orthorhombic BeCaSiO4 (001) [Cmcm], from the bulk band edges by ML-hybrid DFT (HSE06) -> E_vac − E_CBM 0.6 eV
tetragonal Sb4Rh4Al [I4/mmm] by ML-DFT (r2SCAN) -> reflectivity at 550 nm 53 %